# Surrogate-model predictions for real and hypothetical materials (not first-principles results)

Compound & Symmetry & Method & Remark & Result \\
\hline
InAsS4 & C2/m, no. 12 & ML-r2SCAN and r2SCAN+rVV10 & - & electronic dielectric constant 6.97 \\
37.9In2O3–62.1SiO2 glass (mol%) & - & ML-r2SCAN+rVV10 & a learned potential made the glass & density (d) 4.80 g/cm³ \\